Estimates, from a fitted model

Each compound, then its ML-estimated thermal expansion coefficient α [10⁻⁶/K]
Mn3Sb2 (P-3m1), 25.2
GdMn₂Sn₂, 16.1
Cu₂Sn₀.₀₁Ge₀.₉₉S₃, 9.9
As₃Nb₂, 8.8
O0.98S0.02, 38.4